# Output of a DFT surrogate for possibly hypothetical materials

ML-r²SCAN run on tetragonal Ag₂Zn₁₁Hf₃Ba₆ (space group I4̄m2) finished: permittivity at 633 nm (ε1) = -5